According to ML-r2SCAN, Pr4W3SI7Cl4O3 (Cmm2) has an electronic contribution to the dielectric constant from r2SCAN of 4.95. According to ML-r2SCAN+rVV10, amorphous Al49Nb26Y25 oxide (remark: a learned potential made the glass) has an energy of formation of -3.29 eV per atom. According to ML-r2SCAN+rVV10, the (001) face of ReTe2Cl2 (C2/m, #12) has an IP of 5.78 eV. According to ML-r2SCAN+rVV10, the (100) face of La3Cu2Si2SbTe6 (P4/nmm, #129) has a γ_surf of 0.68 J/m^2.